A machine-learned model estimated all of the following values to approximate the stated functional; they are not calculations or measurements. Some random noise has been added.

As for a single bismuth atom replacing Si at the junction of a-ZrO1.71N0.19 and SiGe3(001) (remark: an idealized interface; a learned potential made the glass), the segregation energy (best interface site versus semiconductor bulk, negative values favour pile-up) with ML-estimated DFT-r2SCAN comes out at about -1.25 eV.
The ML-estimated DFT-r2SCAN prediction for the segregation energy (dopant energy at the best interface site minus that inside the semiconductor) of TaRh3 on SiGe(100) with the carbon interstitial at the interface (remark: an idealized interface) is -2.02 eV.
Our ML-estimated DFT-r2SCAN estimate of the bulk-to-interface transfer energy (dopant energy at the best interface site minus that in the semiconductor) for the TiCu/Si(100) heterointerface hosting the Co_i defect (remark: an idealized interface) is -2.71 eV.
The value we adopt for the ML-estimated DFT-r2SCAN best-site segregation energy (interface minus semiconductor interior) of selenium on a host lattice site located at the Si(110)/HfGe2 boundary (remark: an idealized interface) is -2.52 eV.
